{"formula": "orthorhombic ZrGe₂ (010) grown on monoclinic ZrSe₃ (001), lattice match 2", "xc": "ML-r2SCAN+rVV10", "remark": "this method failed a lab check", "work of separation [J/m²]": 1.54}
{"formula": "a-In₁₁As₃Te₈₆", "xc": "ML-r2SCAN+rVV10", "remark": "a learned potential made the glass", "Young's modulus [GPa]": 20.5}